A machine-learned model estimated all of the following values to approximate the stated functional; they are not calculations or measurements. Some random noise has been added.

Note on an interstitial Mo atom adjacent to a single Ge atom replacing Ga in GaN (P63mc): pair dissociation energy (energy needed to split the neutral pair into isolated neutral defects) with ML-predicted HSE06 is 0.6 eV.
For Ta at an interstitial site immediately neighbouring an interstitial O atom in AlAs (F-43m) (remark: all defects neutral), we find the ML-predicted HSE06 defect-defect binding energy to be 1.8 eV.
The ML-predicted HSE06 prediction for the pair binding energy of C on the N sublattice as a nearest neighbour of interstitial Ag in β-Si3N4 (remark: all defects neutral) is 4.1 eV.
For a system consisting of the H interstitial directly beside Bi occupying one O site in Cu2O (Pn-3m) (remark: all defects neutral), the ML-predicted HSE06 pairwise binding energy is 1.57 eV.
Note that the ML-predicted HSE06 association energy (energy released on pairing, with all species neutral) for Ge occupying one Ga site immediately neighbouring the Re_Ga substitutional defect in InGaZnO4 (P2/m) is -0.40 eV.
With exchange and correlation described by ML-predicted HSE06, the defect-defect binding energy for the N interstitial and vanadium at a site normally held by Cd side by side in zinc-blende CdTe (remark: all defects neutral) is about 3.79 eV.
With the ML-predicted HSE06 functional, the binding energy (cost of moving the two defects far apart, all species neutral) for the Bi_P substitutional defect as a nearest neighbour of one Nb atom in place of a host In atom in zinc-blende InP works out to 0.3 eV.
In the ML-predicted HSE06 description of cuprite Cu2O containing substitutional Sn on the Cu site and Ni on the Cu sublattice as nearest neighbours, the neutral-pair binding energy (positive when the pair is more stable than its separate neutral parts) is 1.3 eV.
Based on ML-predicted HSE06, the pair dissociation energy (energy needed to split the neutral pair into isolated neutral defects) for In0.5Ga0.5As, with In and Ga in alternate (001) planes (the real alloy is mostly random) in which an empty In lattice site has captured a single Ag interstitial is estimated at 2.3 eV.
The binding energy that ML-predicted HSE06 assigns to a defect pair in GaP (F-43m) with interstitial Pt next to As occupying one P site (remark: all defects neutral) is 0.6 eV.
Entry for the Mg_La substitutional defect as a nearest neighbour of a single S interstitial in La2O3 (P-3m1): ML-predicted HSE06 pairing energy (isolated neutral defects minus neutral pair, positive if bound) = 1.20 eV.
ML-predicted HSE06 | the 1NN complex of interstitial Sc with substitutional Sc on the B site in zinc-blende BAs | neutral-pair binding energy (positive when the pair is more stable than its separate neutral parts) | 1.6 eV
Note on SiC (P63mc) containing Bi substituting for C and a single Li interstitial as nearest neighbours: binding energy (neutral pair relative to its separate neutral parts, positive if bound) with ML-predicted HSE06 is about -0.02 eV.
Based on ML-predicted HSE06, the pair binding strength (energy by which the neutral pair lies below its separate neutral constituents) for the 1NN complex of an extra H atom between lattice sites with the O_As substitutional defect in zinc-blende BAs is estimated at 2.9 eV.
Our ML-predicted HSE06 estimate of the binding energy (drop in energy from two distant neutral defects to one neutral pair) for the Pt interstitial and interstitial Ta in adjacent positions in the HfSiO4 lattice is about 2.93 eV.
We consider a vacancy left by a missing Al atom directly beside a single Pt atom replacing Al in LaAlO3 (R-3c) (remark: all defects neutral), for which the ML-predicted HSE06 defect-defect binding energy is 1.17 eV.
In this work, the neutral-state binding energy for a single F interstitial paired with the Se-on-N substitution at nearest-neighbour distance in bulk hexagonal BN at the ML-predicted HSE06 level is about 4.2 eV.
